Values estimated by a neural network for possibly hypothetical materials.

Ca3Al2In10N12 in R3m / ML-HSE06 / estimated band gap: 0.84 eV
cubic YP (100)/cubic InP (100), lattice match 2 / ML-r2SCAN+rVV10 (remark: this method failed a lab check) / work of separation per unit area: 1.18 J/m2
junction between In0.25Al0.75Sb and In0.25Al0.6875Ga0.0625As (substrate: GaSb(110)) / ML-HSE06 with spin–orbit coupling (remark: this method failed a lab check) / conduction band offset Ec(second layer) − Ec(first layer): -0.70 eV
Zr3SIr2Sn3 in P-62m / ML-r²SCAN / ωp: 2.64 eV